Properties predicted by machine learning for possibly hypothetical materials (not simulated directly):

ML-DFT-r2SCAN run on tungsten digermanide (WGe₂) (Cmcm), Ge_W–W_Ge double antisite, charge: 0 finished: formation energy of a close antisite pair = 3.6 eV